Crystal; Symmetry; System; Method; Remark; Result
W; Pm-3n; dilute Sc solute; ML-r2SCAN meta-GGA; -; heat of solution from its element 0.52 eV
Al2Si4O11; P-1, #2; aluminum interstitial (Al_i); ML-r2SCAN+rVV10 with HSE06 band edges; further charges may be stable; transition level above valence band (0/-1) 5.32 eV
Ca6NiO7; R-3, #148; neutral oxygen vacancy (V_O), μ_O at the O-rich limit; ML-r2SCAN+rVV10; -; defect formation energy 6.20 eV
Pr3Tm2Rh2 (510); C2/c, #15; -; ML-r2SCAN meta-GGA; -; work function 3.10 eV
ScCo/6H-SiC(000-1) Schottky junction; -; -; ML-r2SCAN meta-GGA; -; interface energy 1.53 J/m²
YNiSn; P21212, #18; -; ML-r2SCAN meta-GGA; -; estimated band gap 0.00 eV
BaAg2S2; I41/amd, #141; calculated at 300 K; ML-r2SCAN+rVV10; -; isotopically pure lattice thermal conductivity 1.36 W/(m K)
β-AlGaO3–β-Al0.25In0.25Ga1.5O3 heterointerface, strained to β-In0.25Ga1.75O3 (010); -; -; an ML model of a dielectric-dependent hybrid + spin-orbit coupling; this method failed a lab check; hole barrier from the first layer into the second 0.00 eV
Dy5Al3O12; Ia-3d, #230; -; ML-HSE06 hybrid DFT; 4f levels left out; estimated band gap 5.65 eV
β-Al0.75In0.5Ga0.75O3–β-Ga1.5In0.5O3 heterointerface, strained to β-Al0.25In0.5Ga1.25O3 (010); -; -; an ML model of a dielectric-dependent hybrid + spin-orbit coupling; this method failed a lab check; electron barrier from the first layer into the second -0.44 eV
MgZnSe2; Pmn21; neutral Mg vacancy, Mg-rich; ML-r2SCAN+rVV10; -; defect formation energy 5.40 eV
ScGa/Si(001) Schottky junction; -; -; ML-r2SCAN with HSE06 band edges; this method failed a lab check; electron barrier 0.14 eV
Bi11O16(PO4); P1, #1; chlorine substituting for oxygen (Cl_O); an ML model of the study of a defect (r2SCAN, against HSE06's band edges); further charges may be stable; defect's formation energy in mid-gap, under the growth that favours it 1.50 eV
ScTcB2 (111); Pnma, #62; -; ML-r2SCAN meta-GGA; -; work function 3.75 eV
Fm-3m NiSi2(110) on Fm-3m DyH2(111); -; -; ML-r2SCAN+rVV10; this method failed a lab check; work of separation 2.11 J/m²
ordered Ba0.2Sr0.4Ca0.4F2; I4/mmm, #139; -; ML-HSE06 hybrid DFT; -; electronic permittivity 2.15
COF (110); Pnma, #62; -; ML-r2SCAN+rVV10; -; surface energy 0.14 J/m²
Pt6Zn2B; Fm-3m; -; ML-r2SCAN meta-GGA; -; estimated band gap 0.00 eV
Ga0.25In0.75As–In0.5625Al0.4375As0.375P0.625 heterointerface, strained to InP (110); -; -; ML-HSE06 + spin-orbit coupling; this method failed a lab check; hole barrier from the first layer into the second 0.51 eV
SrIrGa; C2/m, #12; -; ML-r2SCAN meta-GGA; -; energy of formation -0.56 eV per atom
ScBO3; Pna21, #33; -; ML-r2SCAN meta-GGA; -; static permittivity 12.2
ordered Mg0.5Cd0.5Te0.5S0.5; R3m, #160; lithium substituting for magnesium (Li_Mg); ML-HSE06 hybrid DFT; further charges may be stable; transition level above valence band (0/-1) 0.05 eV
Ni2Pt3; Cmmm, #65; -; ML-r2SCAN meta-GGA; -; energy of formation -0.10 eV per atom
BaSn2S3; P21/m, #11; technetium interstitial (Tc_i); an ML model of the study of a defect (r2SCAN+rVV10, against HSE06's band edges); further charges may be stable; defect's formation energy in mid-gap, under the growth that favours it 2.60 eV
BaIn2O4; P21/m; Cr on In's site; ML-HSE06 hybrid DFT; further charges may be stable; transition level above valence band (+1/0) 1.76 eV
K4AgAu (101); I422, #97; -; ML-r2SCAN meta-GGA; -; surface energy 0.15 J/m²
non-crystalline tantalum titanium zirconium oxide (Ti/(Ta+Ti+Zr) = 0.4, Zr/(Ta+Ti+Zr) = 0.12); -; -; ML-r2SCAN+rVV10; a learned potential made the glass; Young's modulus 104 GPa
RbNa2BS3; Pmmn, #59; -; ML-r2SCAN+rVV10; -; estimated band gap 2.90 eV
Cmcm Y3Ge4(001) on Pnnm InS(010); -; -; ML-r2SCAN+rVV10 with HSE06 band edges; this method failed a lab check; electron barrier 0.75 eV
Im-3m W(100) on P63/mmc LiO(0001); -; -; ML-r2SCAN+rVV10; this method failed a lab check; work of separation 6.09 J/m²
single-layer h-BN on a TiTe2 electrode; -; -; ML-r2SCAN+rVV10; -; unrelaxed work of separation 0.25 J/m²
Ti2FeCo12Rh; P3; -; ML-r2SCAN meta-GGA; -; shear modulus 76 GPa